Machine-learning estimates for known or invented materials

Sb2O2S in R-3m, rhombohedral was studied in ML-r2SCAN+rVV10, where its V/N equals 18.1 Å³ per atom.